Neural-network predictions for real and hypothetical materials.

scandium molybdenum nitride (ScMoN3) [Pm, #6], at T = 300 K / ML-r²SCAN / thermal diffusivity α (lattice only) 7 mm²/s
gold cadmium indium sulfide (AuCd2InS4) [Cm, #8], at T = 300 K / ML-r²SCAN / thermal diffusivity α (lattice only) 0.6 mm²/s
magnesium nitride (MgN) [C2/m, #12], at T = 300 K / ML-r²SCAN / thermal diffusivity α (lattice only) 6 mm²/s
CuGdCaO3Cl [P4/nmm, #129], at T = 300 K / ML-r²SCAN / thermal diffusivity α (lattice only) 1.4 mm²/s
YZnON [Pca21, #29], at T = 300 K / ML-r²SCAN / thermal diffusivity α (lattice only) 3.6 mm²/s
magnesium hexafluorogermanate (MgGeF6) [R-3, #148], at T = 300 K / ML-r²SCAN+U / thermal diffusivity α (lattice only) 2.8 mm²/s
potassium copper aluminum phosphide (K2CuAlP2) [P-4m2, #115], at T = 300 K / ML-r²SCAN / thermal diffusivity α (lattice only) 1.9 mm²/s
magnesium dititanate (MgTi2O5) [C2/m, #12], at T = 300 K / ML-r²SCAN+U / thermal diffusivity α (lattice only) 2.4 mm²/s
WV2TiSb4O20 [P2, #3], at T = 300 K / ML-r²SCAN+U / thermal diffusivity α (lattice only) 1.5 mm²/s
TlAlSe2 [I4/mcm], at 300 K / ML-r²SCAN+rVV10 / thermal diffusivity α (lattice only) 0.8 mm²/s
Sn2Ge3W2S14 [P-6m2, #187], at T = 300 K / ML-r²SCAN+rVV10 / thermal diffusivity α (lattice only) 5 mm²/s
manganese palladium oxide (Mn3PdO8) [R-3m, #166], at T = 300 K / ML-r²SCAN+U+rVV10 / thermal diffusivity α (lattice only) 31 mm²/s
Zr4AsP7O28 [P1, #1], at T = 300 K / ML-r²SCAN / thermal diffusivity α (lattice only) 0.5 mm²/s
PmFeO3 [R3c], at 300 K / ML-r²SCAN+U / thermal diffusivity α (lattice only) 1.7 mm²/s
AlAsVO6 [P42nm, #102], at T = 300 K / ML-r²SCAN+U / thermal diffusivity α (lattice only) 8 mm²/s
magnesium iron rhodium oxide (Mg2Fe3RhO8) [R-3m, #166], at T = 300 K / ML-r²SCAN+U / thermal diffusivity α (lattice only) 8 mm²/s
manganese rhodium tin oxide (MnRh2SnO6) [R3, #146], at T = 300 K / ML-r²SCAN+U / thermal diffusivity α (lattice only) 7 mm²/s
MgIr2S4 [Fd-3m], at 300 K / ML-r²SCAN / thermal diffusivity α (lattice only) 13 mm²/s
BaCaS2 [P4/n], at 300 K / ML-r²SCAN+rVV10 / thermal diffusivity α (lattice only) 2.1 mm²/s
Bi13Ag3TiP2S20 [P-1, #2], at T = 300 K / ML-r²SCAN / thermal diffusivity α (lattice only) 0.31 mm²/s
Cu3O2Cl2 [P21/c, #14], at T = 300 K / ML-r²SCAN / thermal diffusivity α (lattice only) 1.3 mm²/s
orthorhombic perovskite yttrium indium oxide, at T = 300 K / ML-r²SCAN / thermal diffusivity α (lattice only) 0.8 mm²/s
Ba2Sr2BeO5 [C2/m], at 300 K / ML-r²SCAN / thermal diffusivity α (lattice only) 1.1 mm²/s
SrSbO3 [P-1], at 300 K / ML-r²SCAN+U / thermal diffusivity α (lattice only) 0.7 mm²/s